All values below are estimates from a machine-learned model of what the named method would give, not calculations or measurements. Some random noise has been added.

What does ML-predicted hybrid DFT (HSE06) give for the binding energy of the complex (> 0 is attractive) for neutral defects of the complex formed by a tellurium atom occupying an oxygen lattice site and the oxygen self-interstitial (Te_O–O_i) in cuprite Cu2O? -0.36 eV.
Our ML-predicted hybrid DFT (HSE06) estimate of the binding energy (positive if they attract) (between neutral defects) for the manganese interstitial complexed with the scandium interstitial in rutile GeO2 is 0.6 eV.
Checked the ML-predicted hybrid DFT (HSE06) E_b for neutral pair from neutral constituents (energy released on pairing) for the phosphorus-copper pair (P_Zn–Cu_i) in cubic zinc sulfide and got about 2.31 eV.
According to ML-predicted hybrid DFT (HSE06), the binding energy of the complex (neutral pair from neutral constituents, positive if bound) for Ni on Si's site next to Sc on Si's site in Si2N2O (Cmc21) equals 0.9 eV.
Property: binding energy (positive if they attract) (between neutral defects); system: the C–Hf complex (C_O–Hf_i) in bixbyite In2O3; ML-predicted hybrid DFT (HSE06) value: 3.3 eV.
For Hf on Zn's site next to interstitial Al in ZnTe (F-43m), the ML-predicted hybrid DFT (HSE06) complex binding energy for neutral defects (positive = bound) is about 1.1 eV.
The ML-predicted hybrid DFT (HSE06) data give the binding energy (positive if they attract) (between neutral defects) for the phosphorus-selenium pair (PZn–SeO) in ZnO (zinc(II) oxide) as about -0.5 eV.
The ML-predicted hybrid DFT (HSE06) E_bind (neutral pair from neutral constituents, > 0 is attractive) for Ru on Sr's site next to interstitial Ru in tetragonal SrTiO3 (I4/mcm) is 2.93 eV.
Modelling the Cu interstitial adjacent to the vanadium interstitial in 2H-MoS2 with ML-predicted hybrid DFT (HSE06), one finds that the binding energy (positive if they attract) (between neutral defects) is 0.8 eV.
If ML-predicted hybrid DFT (HSE06) is used for As on P's site next to Ni on In's site in zinc-blende InP (F-43m), the resulting E_b for neutral defects (energy cost of separating the pair) is about 0.1 eV.
